Surrogate-model predictions

With ML-r²SCAN+rVV10, we obtain for I4/mmm ZrH2(101) on Pm-3m Pd3Sn(100) a work of separation W_sep of 3.19 J/m^2.
Calculations on a film of MgB2(10-11) [P6/mmm] on ScN(100) [Fm-3m] with ML-r²SCAN+rVV10 (remark: this method failed a lab check: work of separation) yield a work of separation W_sep of 1.34 J/m^2.
With ML-r²SCAN+rVV10, we obtain for a film of ZnSiO3(110) [C2/c] on SiO2(110) [I-42d] a work of separation W_sep of 1.7 J/m^2.
With ML-r²SCAN+rVV10, we obtain for P63/mmc Lu(10-10) on I-42m Ag2BaGeS4(100) (remark: this method failed a lab check: work of separation) a work of separation W_sep of 2.73 J/m^2.
Calculations on a film of Zr3Te(100) [I-4] on LiBr(110) [Fm-3m] with ML-r²SCAN+rVV10 (remark: this method failed a lab check: work of separation) yield a work of separation W_sep of 0.76 J/m^2.
With ML-r²SCAN+rVV10, we obtain for Pm-3n Nb3Sn(111) on Fd-3m Si(111) (remark: this method failed a lab check: work of separation) a work of separation W_sep of 3.69 J/m^2.
Calculations on P63/mmc Hf(0001) on Fm-3m LuS(100) with ML-r²SCAN+rVV10 yield a work of separation W_sep of 2.22 J/m^2.
Calculations on Fm-3m LaH2(111) on Pnma PtSi(101) with ML-r²SCAN+rVV10 yield a work of separation W_sep of 2.46 J/m^2.
With ML-r²SCAN+rVV10, we obtain for Pm-3m Fe4N(111) on P63/mmc Zr(0001) a work of separation W_sep of 4.48 J/m^2.
With ML-r²SCAN+rVV10, we obtain for the CaSnO3(001)–Zn(0001) interface (remark: this method failed a lab check: a work of adhesion's change between two substrates) a work of separation W_sep of 1.02 J/m^2.
Calculations on a film of BaZnOS(011) [Cmcm] on BaSi2O5(100) [Pnma] with ML-r²SCAN+rVV10 yield a work of separation W_sep of 0.71 J/m^2.
With ML-r²SCAN+rVV10, we obtain for a film of ScSi(010) [Cmcm] on Sn(100) [I41/amd] a work of separation W_sep of 1.7 J/m^2.
With ML-r²SCAN+rVV10, we obtain for a film of RuAl(100) [Pm-3m] on Ti3AlN(110) [Pm-3m] a work of separation W_sep of 6.89 J/m^2.
Calculations on P63/mmc Re(0001) on P-62m Pd2Ge(11-21) with ML-r²SCAN+rVV10 yield a work of separation W_sep of 3.93 J/m^2.
With ML-r²SCAN+rVV10, we obtain for P63/mmc Hf(10-10) on P21/c Co2Al9(011) a work of separation W_sep of 3.77 J/m^2.
Calculations on the NaCl(110)–Rh(111) interface with ML-r²SCAN+rVV10 (remark: this method failed a lab check: a work of adhesion's change between two substrates) yield a work of separation W_sep of 0.61 J/m^2.